Surrogate-model predictions

surrogate HSE06 gives substitutional Be on the In sublattice paired with Cl substituting for O in bixbyite In2O3 (Ia-3) a binding energy (positive if they attract) (Be_In(0) + Cl_O(+1) → Be_In–Cl_O(+1)) of 0.88 eV.